compound  method  remark  formation energy relative to the pure elements [eV/atom]
amorphous 31.2Ga2O3·55.1SnO2·13.8In2O3  ML-r²SCAN+rVV10  a learned potential made the glass  -1.85
amorphous Sb15Ge14Te71  ML-r²SCAN+rVV10  a learned potential made the glass  0.06
amorphous Te63H28N9 at 1.806 g/cm³  ML-r²SCAN+rVV10  a learned potential made the glass  0.01
amorphous La0.6Zr0.4O1.154N0.364  ML-r²SCAN+rVV10  a learned potential made the glass  -3.18
amorphous Ni72Hf21Si7  ML-r²SCAN  a learned potential made the glass  -0.36
amorphous Ge44Sb25Se22S9  ML-r²SCAN+rVV10  a learned potential made the glass  -0.01
amorphous Ge13As12Se70Te5  ML-r²SCAN+rVV10  a learned potential made the glass  -0.06
amorphous In30Ga30Zn29Sn11 oxide  ML-r²SCAN+rVV10  a learned potential made the glass  -1.79
amorphous As19Se40Te41  ML-r²SCAN+rVV10  a learned potential made the glass  0.06
amorphous Fe84B12Ta4  ML-r²SCAN  a learned potential made the glass  0.08
amorphous Ni76Ir16Pt8  ML-r²SCAN  a learned potential made the glass  0.14
amorphous Sb16W11Ge13Te60  ML-r²SCAN+rVV10  a learned potential made the glass  0.01